Machine-learning estimates, not calculations

compound	symmetry	system	method	remark	result
alpha-quartz SiO2	P3221	interstitial Cu next to interstitial K	ML-estimated hybrid DFT (HSE06)	shallow levels aren't counted	transition level above valence band (+2/0) 4.43 eV
hexagonal boron nitride	-	nearest-neighbor C_N–Y_B pair	ML-predicted hybrid DFT (HSE06)	-	binding energy (positive if they attract) (Fermi level at mid-gap) 0.4 eV
wurtzite gallium(III) nitride	-	nearest-neighbor F_N–Beᵢ pair	ML-estimated hybrid DFT (HSE06)	-	binding energy (positive if they attract) (F_N(+2) + Be_i(+2) → F_N–Be_i(+4)) -1.8 eV
Cu2O	Pn-3m	N on O's site next to interstitial Be	estimated hybrid DFT (HSE06)	-	binding energy (positive if they attract) (N_O(-1) + Be_i(+2) → N_O–Be_i(+1)) 1.96 eV
boron arsenide (BAs)	F4̄3m, no. 216	Beᵢ migration, zinc-blende, 2+ charge state	estimated DFT (r2SCAN)	-	migration barrier 1.32 eV
HZO (HfZrO₄)	Pc, no. 7	nearest-neighbor Re_Zr–Ta_Hf pair, an ordered alloy	ML-predicted hybrid DFT (HSE06)	-	binding energy (positive if they attract) (Re_Zr(-2) + Ta_Hf(0) → Re_Zr–Ta_Hf(-2)) 0.5 eV
zincblende gallium(III) arsenide	-	nearest-neighbor Ge_Ga–Oᵢ pair	ML-estimated hybrid DFT (HSE06)	-	binding energy (positive if they attract) (Fermi level at mid-gap) 0.08 eV
aluminum arsenide (AlAs)	F4̄3m, no. 216	interstitial vanadium diffusion, zinc-blende, 1+ charge state	ML-DFT (r2SCAN)	-	migration barrier 1.16 eV
β-gallia	-	nearest-neighbor As_Ga–Zn_Ga pair	ML-predicted hybrid DFT (HSE06)	-	binding energy (positive if they attract) (As_Ga(0) + Zn_Ga(-1) → As_Ga–Zn_Ga(-1)) 0.1 eV
cubic diamond (carbon)	-	nearest-neighbor Fᵢ–Hᵢ pair	estimated hybrid DFT (HSE06)	-	binding energy (positive if they attract) (F_i(-1) + H_i(-1) → F_i–H_i(-2)) -0.6 eV
diamond cubic silicon	Fd3̄m, no. 227	nearest-neighbor Ag_Si–Cᵢ pair	ML-hybrid DFT (HSE06)	shallow levels aren't counted	transition level below conduction band (+1/0) 0.87 eV
w-aluminum nitride	-	nearest-neighbor Cd_Al–Hᵢ pair	ML-predicted hybrid DFT (HSE06)	-	binding energy (positive if they attract) (Cd_Al(-1) + H_i(+1) → Cd_Al–H_i(0)) 1.21 eV
α-stannous oxide	P4/nmm, no. 129	nearest-neighbor Fe_Sn–Oᵢ pair	ML-estimated hybrid DFT (HSE06)	-	binding energy (positive if they attract) (between neutral defects) 0.47 eV
aluminium oxide (Al₂O₃)	C2/m, no. 12	Crᵢ migration, θ-phase, 1+ charge state	ML-hybrid DFT (HSE06)	-	migration barrier 0.39 eV
monoclinic hafnium dioxide	P2₁/c, no. 14	nearest-neighbor Lu_Hf–Beᵢ pair	estimated hybrid DFT (HSE06)	-	binding energy (positive if they attract) (between neutral defects) 3.79 eV
tungstenite (tungsten disulphide)	P6₃/mmc, no. 194	nearest-neighbor Ge_W–Se_S pair	surrogate hybrid DFT (HSE06)	-	binding energy (positive if they attract) (Ge_W(-1) + Se_S(0) → Ge_W–Se_S(-1)) -0.04 eV
zincblende gallium(III) phosphide	-	nearest-neighbor F_P–Hᵢ pair	ML-predicted hybrid DFT (HSE06)	shallow levels aren't counted	transition level below conduction band (+1/0) 0.72 eV
MgO	Fm-3m	C on O's site next to a vacancy of Mg	ML-hybrid DFT (HSE06)	-	binding energy (positive if they attract) (C_O(+4) + v_Mg(-2) → C_O–v_Mg(+2)) 5.25 eV
gallium antimonide (GaSb)	F4̄3m, no. 216	Arᵢ migration, zinc-blende, neutral charge state	estimated DFT (r2SCAN)	-	migration barrier 0.97 eV
lanthanum aluminum oxide (LaAlO₃)	R3̄c, no. 167	Geᵢ migration, rhombohedral, neutral charge state	ML-predicted hybrid DFT (HSE06)	-	migration barrier 1.04 eV
Y3Al5O12	Ia-3d	B migration by the interstitial mechanism, garnet, charge -1	ML-DFT (r2SCAN)	-	migration barrier 1.35 eV
zircon-type hafnium orthosilicate	-	nearest-neighbor In_Hf–V_Hf pair	ML-predicted hybrid DFT (HSE06)	shallow levels aren't counted	transition level above valence band (+1/0) 0.74 eV
ZrO2	P21/c	Co migration by the interstitial mechanism, monoclinic, charge +2	ML-DFT (r2SCAN)	-	migration barrier 3.08 eV
titanium disilicide (TiSi₂)	Fddd, no. 70	Si-vacancy-assisted migration of Si-site Pd, C54	estimated DFT (r2SCAN)	-	migration barrier 1.29 eV
4H-silicon carbide	-	nearest-neighbor Au_C–O_C pair	estimated hybrid DFT (HSE06)	shallow levels aren't counted	transition level above valence band (-1/-2) 3.14 eV
bixbyite indium sesquioxide	Ia3̄, no. 206	nearest-neighbor Be_In–Hf_In pair	surrogate hybrid DFT (HSE06)	shallow levels aren't counted	transition level above valence band (+1/0) 0.82 eV
wurtzite beryllia	-	nearest-neighbor C_O–In_Be pair	ML-predicted hybrid DFT (HSE06)	shallow levels aren't counted	transition level above valence band (+2/+1) 2.17 eV
IGZO (InGaZnO₄)	P2/m, no. 10	nearest-neighbor B_Ga–Ba_Zn pair, an ordered alloy	ML-hybrid DFT (HSE06)	shallow levels aren't counted	transition level above valence band (+2/+1) 0.18 eV
wurtzite zinc(II) oxide	-	nearest-neighbor C_O–Li_Zn pair	estimated hybrid DFT (HSE06)	shallow levels aren't counted	transition level above valence band (+1/0) 1.58 eV
zincblende indium(III) phosphide	F4̄3m, no. 216	nearest-neighbor O_P–Feᵢ pair	estimated hybrid DFT (HSE06)	shallow levels aren't counted	transition level above valence band (+1/0) 1.01 eV
Si2N2O	Cmc21	Mn on Si's site next to interstitial Co	ML-predicted hybrid DFT (HSE06)	-	binding energy (positive if they attract) (Fermi level at the valence band's top) -0.87 eV
2H-tungsten diselenide	P6₃/mmc, no. 194	nearest-neighbor Cd_W–Zn_W pair	ML-estimated hybrid DFT (HSE06)	-	binding energy (positive if they attract) (Cd_W(0) + Zn_W(-1) → Cd_W–Zn_W(-1)) 0.83 eV